Estimates, from a fitted model

Columns: ML-estimated energy gap [electronvolts]; ML-estimated bulk modulus K [GPa]; ML-estimated shear modulus [gigapascals]; ML-estimated Debye temperature [K]; ML-estimated optical dielectric constant
CeCuTe2 | 0.9 52 25.4 200 12.0
SrKSbS3 | 2.3 25 13.9 210 5.1
Ca2CuI2O2 | 1.9 39 20.1 210 4.82
Ba2.92Ca0.08Ho2P4S16 | 3.3 34 17.2 240 4.91
CsZnAs | 1.2 32 21.0 210 8.0
Cs2NaScF6 | 9.2 36 21.6 290 2.15
BaNd4Se7 | 1.8 64 31.3 230 7.9
ZnIrSO6 | 1.6 90 36.1 340 4.42
HNbSe2O7 | 3.7 32 25.7 320 4.23
Li0.92Na0.08Eu3O4 | 1.6 110 56 370 5.7
MnBi1.8Sb0.2Se4 | 0.42 36 16.2 160 15.0
NaLaS1.5Te1.5 | 1.6 35 16.2 190 6.8
Rb2CdI4 | 3.6 10 4.80 99 3.30
SrAlSnH | 0.54 40 30.2 300 12.1
Ca3Si0.3Ge0.7O | 0.8 67 46.0 440 13.5
Sn0.88Ge0.12Se | 0.8 34 17.1 190 16.2